Q: What does ML-r2SCAN+rVV10 give for amorphous Ti57Ca43 oxide (remark: a learned potential made the glass)?
A: The ΔE$_{form}$ is -3.4 eV atom⁻¹.

Q: What does ML-r2SCAN meta-GGA give for tetragonal Ba$_3$BiSb$_2$Rh$_3$ (100) in P4/nmm?
A: The γ$_{surf}$ is 0.6 J/m^2.